Estimated by a model fitted to DFT

Task: estimate the ML-estimated DFT-r2SCAN result for the sulfur–vacancy pair moving on the titanium sublattice in TiN [Fm-3m] (rock-salt).
Answer: migration barrier 3.73 eV